Compound & Symmetry & Functional & Remark & Pressure coefficient of the band gap dE_g/dP [meV/GPa] \\
\hline
Sr$_2$CaGaN$_3$ & No. 44 & ML-r²SCAN & - & 28 \\
C$_{14}$H$_{18}$F$_2$N$_6$S$_6$ & No. 2 & ML-r2SCAN+rVV10 & - & -54 \\
Li$_2$FeTiO$_4$ & No. 14 & ML-r2SCAN+U & - & -15 \\
Cd$_2$CuO$_2$F$_2$ & No. 139 & ML-r²SCAN & - & 12 \\
Ni2VO3(AsO4) & Cc & ML-r2SCAN+U & - & -19 \\
Gd$_2$MoO$_6$ & No. 121 & ML-r²SCAN & - & -17 \\
Li$_2$CaB$_6$O$_{11}$ & No. 15 & ML-r²SCAN & - & 70 \\
C$_4$H$_4$CuBrN$_2$S & No. 2 & ML-r2SCAN+rVV10 & - & -10 \\
MoPdO$_4$ & No. 12 & ML-r2SCAN+U+rVV10 & - & -21 \\
C$_6$H$_6$BrCdNO$_3$ & No. 2 & ML-r²SCAN & - & -73 \\
HfZrMn$_{10}$O$_{24}$ & No. 15 & ML-r2SCAN+U+rVV10 & - & 14 \\
BaAl4S7 & Pmn21 & ML-r²SCAN & - & -91 \\
Mg5Zr2Ni4Bi4Sb2 & I-42d & ML-r²SCAN & - & 8 \\
BeZn$_6$HgTe$_8$ & No. 2 & ML-r2SCAN+rVV10 & - & 83 \\
SrSmAuS$_3$ & No. 62 & ML-r²SCAN & 4f levels left out & -10 \\
barium gallate (BaGa$_2$O$_4$) & No. 161 & ML-r²SCAN & - & 33 \\
InYSn$_2$S$_5$ & No. 87 & ML-r2SCAN+rVV10 & - & -110 \\
trimagnesium dibismuthide (Mg$_3$Bi$_2$) & No. 137 & ML-r²SCAN & - & 63 \\
germanous oxide (GeO) & No. 19 & ML-r²SCAN & - & -152 \\
MgSn2(BO3)2 & C2/m & ML-r2SCAN+U+rVV10 & - & -187 \\
Mg$_3$Zn$_3$Cr$_2$N$_8$ & No. 31 & ML-r²SCAN & - & 5 \\
Sr$_3$GeTe$_4$ & No. 31 & ML-r2SCAN+rVV10 & - & -74 \\
AgZrNbO$_6$ & No. 102 & ML-r2SCAN+U & - & 20 \\
SrSn$_2$Se$_2$(PSe$_4$)$_2$ & No. 70 & ML-r²SCAN & - & -16 \\
Sr$_2$CdTeO$_6$ & No. 189 & ML-r²SCAN & - & 46 \\
Cs3La2Cl9 & P63/mmc & ML-r2SCAN+U+rVV10 & - & -34 \\
Li$_2$CaTi$_6$VN$_{11}$ & No. 1 & ML-r²SCAN & - & -9 \\
K$_2$NaIrH$_6$ & No. 225 & ML-r²SCAN & - & 50 \\
LaSbF8 & P21/m & ML-r²SCAN & - & -1 \\
Ca$_2$TiO$_4$ & No. 55 & ML-r²SCAN & - & 6 \\
Cd$_2$HfS$_4$ & No. 65 & ML-r²SCAN & - & -35 \\
Ba$_2$TiVTe$_2$Se$_2$ & No. 2 & ML-r2SCAN+rVV10 & - & -29 \\